Estimates, from a fitted model

Table. ML-estimated thermal expansion coefficient [10⁻⁶/K].
Ni0.7Ca0.3O, 11.8
PbAl2Si0.5Ge1.5O8, 3.8
Ga2TiO5, 10.2
CdRh2S4, 6.9
Br2SiTe (P63/mmc, #194), 25.3
La3AuO6, 9.8
ZrTi0.4V0.6F7 (Pm-3m, #221), 3.6
CsLaO2, 13.2
GeAu6 (Pm-3m), 17.6
Ag2Zn3Se4S1.2O10.8, 15.1
NaMgP, 22.0
P5Pd12, 13.2
CrRh, 9.8
fluorine, 44.1
Cu0.9Mg1.1, 21.6
BaP2O4, 15.9